Pa-3 CuS2(100) on Fm-3m CaS(100), fit 2 | ML-r2SCAN+rVV10 with HSE06 band edges (remark: this method failed a lab check) | electron barrier: 2.85 eV
Ru(10-11) (P63/mmc) on Cu2CdGeS4(010) (Pmn21) | ML-r2SCAN+rVV10 with HSE06 band edges (remark: this method failed a lab check) | electron barrier: 0.71 eV